Rough figures, taken from calculations and perturbed at random.

For diffusion of interstitial S in O2 Ti1 (No. 141, anatase, charge state +2), we find the approximate HSE06 hybrid DFT 3D migration energy barrier E_m to be 1.65 eV.
Approximate r2SCAN meta-GGA | diffusion of interstitial H in W (No. 229, bcc) | 3D migration energy barrier E_m | about 0.02 eV
Within approximate HSE06 hybrid DFT, the 3D migration energy barrier E_m for diffusion of interstitial Al in Ga1 Sb1 (No. 216, zinc-blende, charge state +1) comes to about 1.60 eV.
Property: ΔE_m for migration in the (0 0 1) plane; system: Fe migration by the interstitial mechanism in ZnO (P63mc, wurtzite, charge +3, unpaired electrons: 5) (remark: In r2SCAN a form with the displaced host atom further from the guest, or the host further rearranged, lies up to 0.3 eV below the lowest compact form); approximate r2SCAN meta-GGA value: about 1.7 eV.
As for diffusion of interstitial Mn in Se1 Zn1 (No. 216, zinc-blende, charge state +1, unpaired electrons: 4), the 3D migration energy barrier E_m with approximate HSE06 hybrid DFT comes out at 0.4 eV.
The approximate r2SCAN meta-GGA functional places the 3D migration energy barrier E_m for the Cu–vacancy pair moving on the Pt sublattice in Pt (No. 225, fcc) at 1.2 eV.
The approximate r2SCAN meta-GGA 3D migration energy barrier E_m for Ta migration by the interstitial mechanism in GeO2 (P42/mnm, rutile, charge +5) (remark: r2SCAN's barrier changed by -0.85 eV from the smaller supercell to the larger, so it may not be converged in the cell's size; In r2SCAN a form with the displaced host atom further from the guest, or the host further rearranged, lies up to 0.8 eV below the lowest compact form) is 2.7 eV.
Evaluating the migration barrier height along [0 1 0] for diffusion of interstitial Mn in Ga2 O3 (No. 12, β-phase, charge state +3, unpaired electrons: 4) with approximate r2SCAN meta-GGA gives 0.2 eV.
The migration barrier height along [0 0 1] for Ag migration by the interstitial mechanism in GeO2 (P42/mnm, rutile, charge +1), according to approximate HSE06 hybrid DFT, is 0.08 eV.
For the 3D migration energy barrier E_m for diffusion of interstitial Ar in Te1 Zn1 (No. 216, zinc-blende, charge state 0), the approximate r2SCAN meta-GGA value is about 0.92 eV.
Going by approximate HSE06 hybrid DFT, the 3D migration energy barrier E_m for diffusion of interstitial B in C1 Si1 (No. 216, 3C, charge state +3) should be about 3.35 eV.
Approximate r2SCAN meta-GGA puts the 3D migration energy barrier E_m for diffusion of interstitial Ta in Ge1 Si1 (No. 216, ordered zinc-blende, charge state +1, unpaired electrons: 2) at 1.86 eV.
Applied to diffusion of interstitial Zn in Al1 N1 (No. 186, wurtzite, charge state 0), approximate r2SCAN meta-GGA gives the ΔE_m for migration in the (0 0 1) plane as 0.45 eV.
If approximate r2SCAN meta-GGA is used for diffusion of interstitial B in Mo1 S2 (No. 194, bulk 2H, charge state -1), the resulting ΔE_m for migration in the (0 0 1) plane is about 1.0 eV.
The entry for the Hf–vacancy pair moving on the Ti sublattice in O2 Ti1 (No. 141, anatase, charge state -4) (remark: The r2SCAN search in 216 sites also met a path whose top is at only about 2.3 eV) records the approximate r2SCAN meta-GGA ΔE_m for migration in the (1 0 -1) plane as 2.1 eV.
